Crystal & Theory & Remark & Electron barrier from the first layer into the second [eV] \\
\hline
interface of Al₀.₇₅Ga₀.₂₅As₀.₃₁₂₅P₀.₆₈₇₅ with AlAs₀.₅P₀.₄₃₇₅Sb₀.₀₆₂₅ (substrate: GaAs(001)) & ML-HSE06+SOC & this method failed a lab check & 0.00 \\